Surrogate-model predictions

Task: estimate the ML-r²SCAN+rVV10 result for Im-3m Mo(110) on Pnma NiGe(011).
Answer: work of separation 3.4 J/m²

Q: What does ML-r²SCAN+rVV10 give for P63/mmc Mg(10-11) on P42/ncm AuBr(001) (remark: this method failed a lab check: work of separation)?
A: The work of separation is 0.8 J/m².

Task: estimate the ML-r²SCAN+rVV10 result for Cmcm nickel monoboride (111) on I41/amd yttrium disilicide (101).
Answer: work of separation 2.4 J/m²

Task: estimate the ML-r²SCAN+rVV10 result for Pm-3m thorium monotelluride (110) on F-43m gallium arsenide (100) (remark: this method failed a lab check: work of separation).
Answer: work of separation 1.6 J/m²

Task: estimate the ML-r²SCAN+rVV10 result for Fm-3m Ag(110) on P63/mmc Ti(10-11).
Answer: work of separation 3.1 J/m²

Q: What does ML-r²SCAN+rVV10 give for Im-3m iron(110) on Pnma antimony selenide (101) (remark: this method failed a lab check: work of separation)?
A: The work of separation is 2.3 J/m².

Task: estimate the ML-r²SCAN+rVV10 result for P-6m2 molybdenum phosphide (0001) on Im-3m potassium(111).
Answer: work of separation 1.6 J/m²

Task: estimate the ML-r²SCAN+rVV10 result for calcium(111) bonded to dimolybdenum boride (101) (CuAl2 structure) (remark: this method has passed no lab check, and failed one on pairs that react).
Answer: work of separation 2.5 J/m²

Task: estimate the ML-r²SCAN+rVV10 result for Fm-3m Au(100) on P4132 Nb3Al2C(100).
Answer: work of separation 3.3 J/m²

Q: What does ML-r²SCAN+rVV10 give for C2/c lithium orthotantalate (001) on I41/amd BaCu2O2(001)?
A: The work of separation is 1.2 J/m².

Q: What does ML-r²SCAN+rVV10 give for Fm-3m platinum(110) on Fm-3m calcium(100)?
A: The work of separation is 4.1 J/m².

Task: estimate the ML-r²SCAN+rVV10 result for I4/mmm NbGa3(001) on Fd-3m LuIr2(110).
Answer: work of separation 4.2 J/m²

Q: What does ML-r²SCAN+rVV10 give for P63/mmc Co(10-11) on Fm-3m PbSe(110) (remark: this method failed a lab check: work of separation)?
A: The work of separation is 1.6 J/m².

Task: estimate the ML-r²SCAN+rVV10 result for P42/mmc PtS(100) on P-3m1 Pd3P2S8(0001).
Answer: work of separation 0.6 J/m²

Task: estimate the ML-r²SCAN+rVV10 result for P-6m2 tungsten carbide (11-20) on Pnna bismuth tantalate (010) (remark: this method failed a lab check: work of separation).
Answer: work of separation 2.3 J/m²

Task: estimate the ML-r²SCAN+rVV10 result for P-6m2 tantalum nitride (11-20) on Cmcm hafnium disilicide (010).
Answer: work of separation 3.6 J/m²

Task: estimate the ML-r²SCAN+rVV10 result for Fd-3m LiGa(111) on P4/nmm bismuth oxyfluoride (001) (remark: this method failed a lab check: work of separation).
Answer: work of separation 0.9 J/m²

Q: What does ML-r²SCAN+rVV10 give for P63/mmc erbium(10-11) on P6/mmm hafnium diboride (0001)?
A: The work of separation is 4.7 J/m².

Task: estimate the ML-r²SCAN+rVV10 result for R-3m PdCoO2(01-15) on Pm-3m scandium trialuminide (111).
Answer: work of separation 3.7 J/m²

Q: What does ML-r²SCAN+rVV10 give for Fm-3m Ag(100) on Ibam SiSe2(110) (remark: this method failed a lab check: work of separation)?
A: The work of separation is 0.4 J/m².

Task: estimate the ML-r²SCAN+rVV10 result for C2/m NbAs2(001) on Immm LiC(101) (remark: this method failed a lab check: work of separation).
Answer: work of separation 1.3 J/m²

Task: estimate the ML-r²SCAN+rVV10 result for Pm-3m LaZn(110) on P-3m1 tantalum hemicarbide (01-11).
Answer: work of separation 2.6 J/m²

Task: estimate the ML-r²SCAN+rVV10 result for Ccce AuSn4(010) on P42/mnm magnesium tantalate (100) (remark: this method failed a lab check: work of separation).
Answer: work of separation 0.4 J/m²

Task: estimate the ML-r²SCAN+rVV10 result for lanthanum(001) bonded to lithium aluminate (100) (γ-LiAlO2 structure) (remark: this method failed a lab check: a work of adhesion's change between two substrates).
Answer: work of separation 0.5 J/m²

Q: What does ML-r²SCAN+rVV10 give for Fm-3m Ir2P(111) on Cmcm Zr3AlN(001)?
A: The work of separation is 4.1 J/m².

Task: estimate the ML-r²SCAN+rVV10 result for strontium(001) bonded to rhenium trioxide (110) (rhenium trioxide structure) (remark: this method has passed no lab check, and failed one on pairs that react).
Answer: work of separation 2.2 J/m²

Q: What does ML-r²SCAN+rVV10 give for lead(111) bonded to Ca-terminated calcium titanate (010) (orthorhombic perovskite structure) (remark: this method failed a lab check: a work of adhesion's change between two substrates)?
A: The work of separation is 0.5 J/m².

Task: estimate the ML-r²SCAN+rVV10 result for Sr(111) on PbWO4(001) (scheelite structure) (remark: this method failed a lab check: a work of adhesion's change between two substrates).
Answer: work of separation 1.2 J/m²

Task: estimate the ML-r²SCAN+rVV10 result for La(001) on Ta2C(0001) (anti-CdI2 structure) (remark: this method has passed no lab check, and failed one on pairs that react).
Answer: work of separation 3 J/m²

Q: What does ML-r²SCAN+rVV10 give for P-6m2 niobium nitride (10-10) on F-43m aluminum arsenide (110) (remark: this method failed a lab check: work of separation)?
A: The work of separation is 1.1 J/m².

Task: estimate the ML-r²SCAN+rVV10 result for F-43m YNiSb(110) on Fm-3m PbSe(100).
Answer: work of separation 1.3 J/m²

Task: estimate the ML-r²SCAN+rVV10 result for Fm-3m lanthanum(100) on Cmcm scandium monogermanide (111).
Answer: work of separation 1.8 J/m²